Sr2Ti3Mn3O14 (Pnnm) by ML-r²SCAN+U shifted to the HSE06 gap → threshold energy for direct absorption of 1 per micrometer 3.26 eV
Ag2SiTeS4 (P1) by ML-r²SCAN+rVV10 shifted to the HSE06 gap → threshold energy for direct absorption of 1 per micrometer 2.01 eV
Cl2Ga2P2Se7 (P-3m1) by ML-r²SCAN shifted to the HSE06 gap → threshold energy for direct absorption of 1 per micrometer 2.78 eV
In6YB3Sb6O24 (C2/m) by ML-r²SCAN shifted to the HSE06 gap → threshold energy for direct absorption of 1 per micrometer 3.66 eV
C5H6Br2GaN (R-3) by ML-r²SCAN+rVV10 shifted to the HSE06 gap → threshold energy for direct absorption of 1 per micrometer 5.00 eV
C13H17ClO5S (P2_1) by ML-r²SCAN+rVV10 shifted to the HSE06 gap → threshold energy for direct absorption of 1 per micrometer 5.42 eV
AuPt3TlBa3F24 (P2_1) by ML-r²SCAN shifted to the HSE06 gap → threshold energy for direct absorption of 1 per micrometer 3.26 eV
RuMo3P6O24 (P1) by ML-r²SCAN+U shifted to the HSE06 gap → threshold energy for direct absorption of 1 per micrometer 1.56 eV
Mo4Sr7O19 (C2/m) by ML-r²SCAN shifted to the HSE06 gap → threshold energy for direct absorption of 1 per micrometer 3.65 eV
NaCaSeO4F (C2/c) by ML-r²SCAN shifted to the HSE06 gap → threshold energy for direct absorption of 1 per micrometer 6.92 eV
Zn5Na2Ba5K3Br25 (Pm) by ML-r²SCAN+rVV10 shifted to the HSE06 gap → threshold energy for direct absorption of 1 per micrometer 4.95 eV
Hg2V2O7 (Fd-3m) by ML-r²SCAN shifted to the HSE06 gap → threshold energy for direct absorption of 1 per micrometer 2.35 eV
BiIr2Zr2As (Pm) by ML-r²SCAN shifted to the HSE06 gap → threshold energy for direct absorption of 1 per micrometer 0.86 eV
Gd2MgSrO5 (P2_1/c) by ML-r²SCAN shifted to the HSE06 gap → threshold energy for direct absorption of 1 per micrometer 5.51 eV
MgH6S4O16 (P-1) by ML-r²SCAN+rVV10 shifted to the HSE06 gap → threshold energy for direct absorption of 1 per micrometer 9.14 eV
Cs3Na3Be3Se4S2 (C2/c) by ML-r²SCAN+rVV10 shifted to the HSE06 gap → threshold energy for direct absorption of 1 per micrometer 4.04 eV